According to ML-r2SCAN with HSE06's shift, amorphous La57Al25Ti18 oxide (remark: a learned potential made the glass; this method failed a lab check) has a predicted optical gap E_opt from Tauc extrapolation of 4.79 eV. According to ML-r2SCAN with HSE06's shift, amorphous Si20Ag20Se32Te28 (remark: a learned potential made the glass; this method failed a lab check) has a predicted optical gap E_opt from Tauc extrapolation of 0.96 eV. At the ML-r2SCAN with HSE06's shift level, amorphous Ge3Se67Te30 (remark: a learned potential made the glass; this method failed a lab check) shows a predicted optical gap E_opt from Tauc extrapolation of 0.92 eV. At the ML-r2SCAN with HSE06's shift level, Hf0.71Ba0.23Ti0.06Ox glass (remark: a learned potential made the glass; this method failed a lab check) shows a predicted optical gap E_opt from Tauc extrapolation of 4.83 eV. At the ML-r2SCAN with HSE06's shift level, lanthanum silicon oxynitride glass (La0.51Si0.49O0.698N0.698) (remark: a learned potential made the glass; this method failed a lab check) shows a predicted optical gap E_opt from Tauc extrapolation of 3.77 eV. According to ML-r2SCAN with HSE06's shift, amorphous Si65Ba35 oxynitride with 40% N (remark: a learned potential made the glass; this method failed a lab check) has a predicted optical gap E_opt from Tauc extrapolation of 4.47 eV. At the ML-r2SCAN with HSE06's shift level, amorphous Si47Ni44Nb9 oxide (remark: a learned potential made the glass; this method failed a lab check) shows a predicted optical gap E_opt from Tauc extrapolation of 4.59 eV. According to ML-r2SCAN with HSE06's shift, amorphous In27Si10Se57S6 (remark: a learned potential made the glass; this method failed a lab check) has a predicted optical gap E_opt from Tauc extrapolation of 1.63 eV.